crystal & space group & method & abs. cross section per particle volume (small sphere in water, 700–1350 nm) [μm²/μm³] \\
\hline
EuAu & Pm-3m & ML-r2SCAN & 7.23 \\
LaScAg₂ & P4/mmm & ML-r2SCAN & 7.33 \\
Ba₂Rh₁₂Ge₇ & P-6 & ML-r2SCAN & 4.48 \\
Sr₂Ga₇Ni₄Ge₂Pd₄ & I4/mmm & ML-r2SCAN & 5.50 \\
Ta₄Pd₃ & P6/mmm & ML-r2SCAN & 3.97 \\
Bi₆Ge₂S₃ & P-62m & ML-r2SCAN & 3.90 \\
LaAg7Ni5 & Imm2 & ML-r2SCAN & 4.85 \\
Ba₂ZnIn₃Sn₄ & P-4m2 & ML-r2SCAN & 4.66 \\
ScNiPdGa & I-4m2 & ML-r2SCAN & 5.02 \\
CaNb4S8 & P63/mmc & ML-r2SCAN & 2.56 \\
Au2RhSb & Pmmm & ML-r2SCAN & 4.52 \\
Ca₄Ag₃In & Pmm2 & ML-r2SCAN & 5.35 \\
Pt₇Ge₂B₂ & Cmmm & ML-r2SCAN & 4.34 \\
RhSnBi & F-43m & ML-r2SCAN+rVV10 & 5.95 \\
Ca₅Zn₇GaGe₈ & Pmmm & ML-r2SCAN & 4.91 \\
YNi₂CuIn₄ & R-3m & ML-r2SCAN & 7.09 \\
Co3Rh2 & C2/m & ML-r2SCAN & 3.31 \\
Sm₈Pd₇InSb₁₆ & I-4m2 & ML-r2SCAN & 6.13 \\
TiPdRhIn & I-4 & ML-r2SCAN & 4.84 \\
CoTe2Se6 & C2/m & ML-r2SCAN+rVV10 & 3.13 \\
CaPd & Pnma & ML-r2SCAN & 6.19 \\
Ti12RhTl3 & C2/m & ML-r2SCAN & 4.28 \\
Ca3Hf12Al10In9Au2 & P4/mmm & ML-r2SCAN & 4.57 \\
MgPt3Si & I4mm & ML-r2SCAN & 4.04 \\